Neural-network predictions for materials that may not exist:

Formula, Method, Remark, Result
"In₀.₄₃₇₅Ga₀.₅₆₂₅As/InAs heterojunction, (001) orientation, at the in-plane lattice constant of InP", ML-HSE06 with spin–orbit coupling, this method failed a lab check, conduction band offset Ec(InAs) − Ec(In₀.₄₃₇₅Ga₀.₅₆₂₅As) -0.19 eV
AlAs0.0625Sb0.9375/In0.0625Al0.9375As0.5625Sb0.4375 on InP(110), ML-HSE06 with spin–orbit coupling, this method failed a lab check, conduction band offset Ec(In₀.₀₆₂₅Al₀.₉₃₇₅As₀.₅₆₂₅Sb₀.₄₃₇₅) − Ec(AlAs₀.₀₆₂₅Sb₀.₉₃₇₅) 0.14 eV